Compound; Space group; Theory; Energy offset of the second conduction band from the first [eV]
Mg4Zn4PoTeSe2S4; P21/c; ML-r2SCAN+rVV10; 0.52